Estimated by a model fitted to DFT

P4mm BaTiO3(210) on C2/c ZnSiO3(100) / estimated r²SCAN+rVV10 / interfacial work of separation 1.49 J/m2
ZnO(11$\bar{2}$0) with a Bi$_{2}$SiO$_{5}$(100) overlayer / estimated r²SCAN+rVV10 / interfacial work of separation 2.2 J/m2
P213 PdGa(100) on Fm-3m HgF2(111) / estimated r²SCAN+rVV10 (remark: this method failed a lab check: work of separation) / interfacial work of separation 1.58 J/m2
LaScO$_{3}$(100) with a SnO$_{2}$(100) overlayer / estimated r²SCAN+rVV10 / interfacial work of separation 2.35 J/m2
ZrC(100) with a MgAg(110) overlayer / estimated r²SCAN+rVV10 / interfacial work of separation 1.61 J/m2
P4/mmm FeNi(101) on F-43m AlP(110) / estimated r²SCAN+rVV10 (remark: this method failed a lab check: work of separation) / interfacial work of separation 2.13 J/m2
NbP(001) with a Sn(110) overlayer / estimated r²SCAN+rVV10 / interfacial work of separation 2.98 J/m2
Pm-3n Nb3Sn(100) on Fm-3m PtIn2(111) / estimated r²SCAN+rVV10 / interfacial work of separation 2.59 J/m2
PbS(100) with a ThN(100) overlayer / estimated r²SCAN+rVV10 (remark: this method failed a lab check: work of separation) / interfacial work of separation 1.38 J/m2
ZnAl$_{2}$Te$_{4}$(100) with a Na(100) overlayer / estimated r²SCAN+rVV10 (remark: this method failed a lab check: work of separation) / interfacial work of separation 0.9 J/m2
Ba$_{3}$MgNb$_{2}$O$_{9}$(10$\bar{1}$2) with a UO$_{3}$(110) overlayer / estimated r²SCAN+rVV10 / interfacial work of separation 1.94 J/m2
LaPb$_{3}$(111) with a Tc(0001) overlayer / estimated r²SCAN+rVV10 / interfacial work of separation 2.51 J/m2